# ML estimates for materials that may not exist

With ML-r2SCAN+rVV10, we obtain for the (120) facet of BaAl4Te7 (space group Pmn2_1) a γ_surf of 0.45 J/m^2.

Calculations on β-Al1.25In0.25Ga0.5O3/β-Al0.25Ga1.75O3 on β-Al0.75Ga1.25O3(−201) with an ML model of a dielectric-dependent hybrid + SOC (remark: this method failed a lab check) yield a CBM of the second layer relative to the first layer of -0.57 eV.

Calculations on the Cd_Ba + Ba_Cd antisite pair in CdBaSe2 (space group I-42d) (charge: 0) with ML-r2SCAN+rVV10 yield a formation energy of a pair of neighbouring anti-site defects of 1.64 eV.

Calculations on Zr67Pd26Ir7 glass (at.%) with ML-r2SCAN meta-GGA (remark: a learned potential made the glass) yield a material density of 8.37 g/cm3.

With ML-r2SCAN+rVV10 with HSE06 band edges, we obtain for AlInN2(010) [wurtzite (10-10)] covered by Nb3Te(110) (remark: this method failed a lab check) an electron barrier height of 0.44 eV.

Calculations on ZnTe/Ge on GaAs(001) with ML-HSE06 + SOC (remark: this method failed a lab check) yield a CBM of the second layer relative to the first layer of -0.56 eV.

With ML-r2SCAN+rVV10, we obtain for Ag2SnSeS2 (space group Imm2) a CBM effective mass of 0.101 m₀.

Calculations on the (40-3) facet of AgAl(SO4)2 (space group C2/m) (from the bulk band edges) with ML-r2SCAN meta-GGA yield an ionization potential of 7.65 eV.

With ML-r2SCAN with HSE06 band edges, we obtain for Br on O's site in C7H7IO (space group Pca21) (in the growth that favours it most) (remark: further charges may be stable) an E_form (E_F at midgap) of 2.18 eV.

Calculations on a neutral V vacancy in VRh6Zn5 (space group Cmmm) (V-rich) with ML-r2SCAN meta-GGA yield a formation enthalpy of 3.27 eV.

Calculations on the (11-22) facet of MgNi4O5 (space group P6_3/mmc) with ML-r2SCAN meta-GGA yield an E_ad of H using r²SCAN of -0.15 eV.

Calculations on Sc3Al4Ga2N9 (space group Cmc2_1) with ML-G0W0 with spin-orbit coupling yield an estimated band gap of 3.96 eV.

Calculations on AgI(100)/ZnTe(110) with ML-r2SCAN+rVV10 with HSE06 band edges yield a VBM of the film relative to the substrate of -0.44 eV.

Calculations on Re3SiGe3Te4Pd (space group F-43m) with ML-r2SCAN meta-GGA yield a bulk modulus of 112 GPa.

Calculations on the W(110)/WSi2N4 monolayer contact with ML-r2SCAN+rVV10 yield an unrelaxed work of separation W_sep of 0.42 J/m^2.

Calculations on Y3Mn4B8Rh (space group P3) with ML-r2SCAN meta-GGA yield a bulk resistivity at room temperature of 108 μΩ cm.

Calculations on B6Te3As2Se3 (space group Pnna) with ML-r2SCAN and r2SCAN+rVV10 yield a static dielectric constant κ of 8.9.

With ML-r2SCAN with HSE06 band edges, we obtain for a S substitutional on O in Zr3SiO8 (space group I-42m) (at the defect's most favorable μ limit) (remark: further charges may be stable) an E_form (E_F at midgap) of 1.95 eV.

Calculations on the Al(As) alloy at 550 K with ML-r2SCAN meta-GGA yield an intergranular segregation free energy of -0.49 eV.

Calculations on InNbO4(110) with a PdAs2(100) overlayer with ML-r2SCAN+rVV10 (remark: this method failed a lab check) yield an ideal work of separation (W_sep) of 0.78 J/m^2.

With ML-r2SCAN meta-GGA, we obtain for VScPt2 (space group Pmmm) an estimated band gap of 0.00 eV.

Calculations on Hg0.5625Zn0.4375S0.6875Te0.3125/InP on In0.5Al0.5As(001) with ML-HSE06 + SOC (remark: this method failed a lab check) yield a CBM of the second layer relative to the first layer of 0.51 eV.

Calculations on Y3Cu14Ni2Pd24Pt4 (space group Fmmm) with ML-r2SCAN meta-GGA yield an estimated band gap of 0.00 eV.

Calculations on an In substitutional on Cd in ZnCd7O8 (space group P3m1) with ML-HSE06 hybrid DFT (remark: further charges may be stable) yield a (+/0) defect level above the top of the valence band of 1.19 eV.

With ML-r2SCAN meta-GGA, we obtain for a neutral Na vacancy in CsNa6Se4 (space group I4/mmm) (Na-rich chemical potentials) a formation enthalpy of 2.40 eV.

Calculations on ZnGaAsS (space group R3m) with ML-r2SCAN+rVV10 yield an estimated band gap of 1.44 eV.

With ML-r2SCAN+rVV10, we obtain for RbScBr4 (space group Pbcn) an effective mass of holes of 4.7 m₀.

With ML-r2SCAN+rVV10, we obtain for the (0001) facet of TlTa3O8 (space group P-3m1) a γ_surf of 0.31 J/m^2.

Calculations on the (10-12) surface of Y16TmLu7Bi24 (space group P-3m1) with ML-r2SCAN+rVV10 yield an electron work function of 3.87 eV.

Calculations on the (010) facet of Ca3SeO6 (space group Pmc2_1) with ML-RPBE yield a *CO adsorption energy ΔE from RPBE of -0.61 eV.

Calculations on Mn at infinite dilution in Hf (hafnium) (space group P6_3/mmc) with ML-r2SCAN meta-GGA yield a dissolution energy from the elemental solute of 0.42 eV.

With ML-r2SCAN meta-GGA, we obtain for Zn4In3Ga (space group R3) an estimated band gap of 0.00 eV.